Output of a DFT surrogate for known or invented materials (not calculations)

When N replacing S (NS) in Na<sub>4</sub>Ce<sub>3</sub>NpS<sub>8</sub> [C2/m] is calculated with ML-r²SCAN with HSE06 band edges (remark: further charges may be stable), the (0/−) defect level above the top of the valence band is 0.7 eV.
When a F vacancy (VF) in SrIF [P4/nmm] is calculated with ML-hybrid DFT (HSE06) (remark: further charges may be stable), the (0/−) defect level above the top of the valence band is 4.8 eV.